Output of a DFT surrogate (not simulated directly)

tetragonal In2Te2S (space group I4_1md, no. 109) / ML-r²SCAN+rVV10 (remark: without LO-TO splitting) / highest phonon wavenumber at q = 0 (without LO–TO splitting): 330 1/cm